Within ML-r2SCAN, amorphous Te-Ga-Sb (38 at.% Ga and 21 at.% Sb, balance Te) (remark: a learned potential made the glass) is found to have an ε(0) of 21.8.

Within ML-r2SCAN, Y$_3$UO$_6$Cl$_3$ (P6$_3$/m) is found to have a modulus of rigidity (G) of 45.7 GPa.

A niobium-for-hafnium substitution in Ba1 Hf1 O9 Si3 (P6̄c2, hexagonal) was studied in ML-r2SCAN with HSE06 band edges (remark: further charges may be stable), where its ε(0/-) − E$_v$ equals 5.38 eV.

YAs on SiGe(001) was studied in ML-r2SCAN, where its specific interface energy γ$_i$ equals 0.99 J m-2.

amorphous indium tungsten zinc oxide (W/(In+W+Zn) = 0.29, Zn/(In+W+Zn) = 0.09) was studied in ML-r2SCAN+rVV10 (remark: a learned potential made the glass), where its ΔE$_{form}$ equals -1.96 eV per atom.

A (10-11)-oriented surface of LaMg$_2$Bi$_2$ intermetallic (P-3m1) was studied in ML-r2SCAN, where its surface energy σ equals 0.42 J m-2.

PbLa2Te4 (I-42d) was studied in ML-HSE06, where its predicted bandgap equals 1.76 eV.

the TiN(001)/CaSnO$_3$(001) (orthorhombic perovskite structure) interface was studied in ML-r2SCAN+rVV10 (remark: this method failed a lab check), where its ideal work of separation (W$_{sep}$) equals 2.09 J m-2.